Task: estimate the ML-r2SCAN shifted to the HSE06 gap result for Sr<sub>3</sub>ZnRu<sub>2</sub>O<sub>9</sub> (P2<sub>1</sub>/c, #14).
Answer: n at 589 nm 2.75

Q: What does ML-r2SCAN shifted to the HSE06 gap give for GaRhF<sub>7</sub> (P2<sub>1</sub>/c, #14)?
A: The n at 589 nm is 1.88.

Q: What does ML-r2SCAN shifted to the HSE06 gap give for Li2Hg2TiS6 (C2/m)?
A: The n at 589 nm is 3.24.

Task: estimate the ML-r2SCAN shifted to the HSE06 gap result for SrY<sub>2</sub>PO<sub>2</sub>N<sub>3</sub> (Fmm2, #42).
Answer: n at 589 nm 2.23

Q: What does ML-r2SCAN+rVV10 shifted to the HSE06 gap give for RbHgYCl6 (P312)?
A: The n at 589 nm is 1.75.

Task: estimate the ML-r2SCAN+rVV10 shifted to the HSE06 gap result for Ra<sub>3</sub>CeYS<sub>6</sub> (Fmmm, #69).
Answer: n at 589 nm 2.18

Task: estimate the ML-r2SCAN shifted to the HSE06 gap result for Ta<sub>3</sub>P<sub>6</sub>TeO<sub>24</sub> (R3, #146).
Answer: n at 589 nm 1.67

Task: estimate the ML-r2SCAN shifted to the HSE06 gap result for Sr2ScBiO6 (P21/c).
Answer: n at 589 nm 2.08

Task: estimate the ML-r2SCAN+rVV10 shifted to the HSE06 gap result for MnH2FCl2 (Cmc21).
Answer: n at 589 nm 1.70

Q: What does ML-r2SCAN+rVV10 shifted to the HSE06 gap give for C15H14BrNO4 (P1)?
A: The n at 589 nm is 1.79.

Task: estimate the ML-r2SCAN shifted to the HSE06 gap result for ErAsTe (Pnma, #62).
Answer: n at 589 nm 4.31

Q: What does ML-r2SCAN+rVV10 shifted to the HSE06 gap give for C<sub>10</sub>H<sub>5</sub>ClF<sub>2</sub>N<sub>2</sub>OTe (P-1, #2)?
A: The n at 589 nm is 2.25.